# ML estimates for known or invented materials (not simulated directly)

indium vanadate (101̄) surface (C2/c) by ML-r2SCAN → surface energy γ 0.7 J/m2